Properties predicted by machine learning for known or invented materials:

[ML-r²SCAN] MgZnNi3Ag6Pd (P4/m): ratio of absorption cross-section to particle volume for a small sphere suspended in water at wavelengths of 700 to 1350 nm = 5.38 μm²/μm³
[ML-r²SCAN+U] Ca4GaTaO8 (I4_1/a): vib. free energy (200 K) = 49.7 meV atom⁻¹
[ML-r²SCAN] AgCoSnS4 (Imma), absolute temperature 300 K: lattice contribution to the thermal diffusivity = 2.44 mm²/s
[ML-r²SCAN] ordered Ge0.125Si0.875O2 (Immm): density = 4.54 g/cc
[ML-r²SCAN] Y2Ir4PtPd3 (P-4m2): density of states at the Fermi level with spin-orbit coupling = 0.74 per eV per atom
[ML-r²SCAN] Hf2Zr5TiSb2 (P-3m1): largest intraband plasma frequency = 2.81 eV
[ML-r²SCAN] Ge3OsO8 (R3m): largest local moment = 0.88 μ_B
[ML-r²SCAN + SOC] C6H18SbCl2NSi2 (P-1): conduction-band spin-splitting coefficient α = 0.0000 eV Å
[ML-r²SCAN] BaCaZnF6 (Imma): electron density-of-states effective mass = 0.57 mₑ
[ML-r²SCAN, of the electrons alone, at long wavelengths] LaY2N3 (Cmc21): refraction index = 2.65
[ML-r²SCAN+rVV10] Cs2TeBr2Cl2 (I4/mmm): conduction-band effective mass along c = 3.1 mₑ
[ML-r²SCAN] ScInSr4Rh2 (P-6m2): wavelength of the reflectance dip = 599 nm